Surrogate-model predictions

| Formula | Symmetry | System | Functional | Remark | Result |
|---|---|---|---|---|---|
| ZnO | - | interstitial Re diffusion, q = +4 | surrogate r²SCAN | - | migration barrier 1.47 eV |
| alpha-SnO | #129 | Cr_i–W_Sn pair | surrogate HSE | shallow levels aren't counted | (2+/+) thermodynamic transition level above the valence band edge 0.43 eV |
| GaAs | - | Li_i–Ca_Ga pair | estimated HSE | - | pair binding energy (positive = bound) for neutral pair from neutral constituents 1.78 eV |
| Si2N2O | #36 | Li_i–Na_Si pair | surrogate HSE | - | pair binding energy (positive = bound) for Na_Si^3- + Li_i^+ -> (Na_Si-Li_i)^2- 3.08 eV |
| hexagonal GeO2 | - | H_i–Ti_Ge pair | surrogate HSE | - | pair binding energy (positive = bound) for Ti_Ge^0 + H_i^+ -> (Ti_Ge-H_i)^+ 0.15 eV |
| α-Al2O3 | R-3c | Sn on Al's site next to Ti on Al's site | estimated HSE | - | pair binding energy (positive = bound) for neutral pair from neutral constituents 0.56 eV |
| ordered Hf0.5Zr0.5O2 | #7 | Mg_Zr–K_Zr pair, an ordered alloy | estimated HSE | - | pair binding energy (positive = bound) for K_Zr^0 + Mg_Zr^2- -> (K_Zr-Mg_Zr)^2- 1.18 eV |
| 4H-SiC | P63mc | In on Si's site next to Sb on C's site | ML-estimated HSE | shallow levels aren't counted | (2+/+) thermodynamic transition level above the valence band edge 0.14 eV |
| MgO | - | Hf_Mg–Hf_Mg pair | ML-estimated HSE | shallow levels aren't counted | (4+/3+) thermodynamic transition level above the valence band edge 4.29 eV |
| β-Si3N4 | - | Sn_Si–Al_Si pair | ML-HSE | - | pair binding energy (positive = bound) for Fermi energy at the conduction band edge -0.82 eV |
| HfO2 | Pca21 | Nb on Hf's site next to O on Hf's site | ML-estimated HSE | shallow levels aren't counted | (+/0) thermodynamic transition level above the valence band edge 3.02 eV |
| 2H-WS2 | P63/mmc | Li on W's site next to Mo on W's site | surrogate HSE | shallow levels aren't counted | (0/-) thermodynamic transition level above the valence band edge 0.24 eV |
| GaSb | F-43m | Ni migration by the interstitial mechanism, zinc-blende, charge +2 | estimated r²SCAN | - | migration barrier 0.58 eV |
| C | Fd-3m | interstitial H next to interstitial Ni | ML-HSE | shallow levels aren't counted | (0/-) thermodynamic transition level below the conduction band edge 1.27 eV |
| Si | - | Na_i–S_Si pair | estimated HSE | shallow levels aren't counted | (+/0) thermodynamic transition level below the conduction band edge 0.1 eV |
| α-quartz SiO2 | - | Vac_O–Sr_Si pair | ML-estimated HSE | - | pair binding energy (positive = bound) for Sr_Si^0 + Vac_O^2+ -> (Sr_Si-Vac_O)^2+ 4.19 eV |